Estimates, from a fitted model

Nominal ML-estimated heat of formation of Ba2F3I: -3.52 eV/atom
Nominal ML-estimated heat of formation of Al2EuSe4Tb2Te3: -1.55 eV/atom